BaSc₂As₂O in P4/mmm, No. 123 by ML-r²SCAN+rVV10 => G 48.3 GPa
K7Ti7Nb14Al3O46 in Fmm2 by ML-DFT (r2SCAN) => G 68 GPa
Zr₆InBi₂Se₁₄ in R-3m, No. 166 by ML-r²SCAN+rVV10 => G 16.1 GPa
Ca2AgPaS5 in Cmc21 by ML-r²SCAN+rVV10 => G 21.5 GPa